Estimates, from a fitted model

Each compound, then its ML-estimated elastic stiffness c_11 [gigapascals]
Yb₄Sb₂Te₃S₆ is 90
Hf₀.₈Ta₀.₂I₃.₁ (P6₃/mcm) is 21
RbYF₄ is 90
Sr₂CdBr₂O₂ is 100
LaFe is 62
Na3CuF5 is 80
MnGaAu₂ (Fm3̄m) is 120
Cd₂Si is 110
LaRh4In12 is 150
ZnSc₂O₄ is 260
NaDyF₄ is 130
FIn₄ is 62
Eu0.9Ba0.1F2 is 110
Al₀.₈Co₆.₃₂W₀.₇₉₂Nb₀.₀₈₈ is 270
TmSb₁₂Os₄ is 190
CdAl0.58Cr0.42S2 is 80
NaSeF₇ is 25
Fe₀.₄Re₀.₆ is 460
Se₀.₇S₀.₃ is 17
DyNiPd₅ is 210
LiNiF₃ is 150
K₀.₉₅Cs₀.₀₅RbCl₂ is 38
ordered Cs₀.₅Rb₀.₅Cl is 37
K₂SCl₆ is 23
ErSb12Ru4 is 180
LaMnNbSi2O9 is 210
HoB₂Rh₂O is 350
Mo₃Sb₅.₅S₁.₅ (Im3̄m) is 190
CuAs₃ (Pm3̄m) is 120
GdHoTl is 90
LuVS₄ is 100
Zr₀.₈Ti₀.₂ is 140